Learned estimates of DFT results (not simulated directly).

[ML-r2SCAN+U and HSE06] BaMgSnF6 [P312]: low-frequency dielectric constant = 17
[ML-r2SCAN+rVV10] Sr2SnON2 [P-3m1], (01-12) surface: ionisation energy = 3.3 eV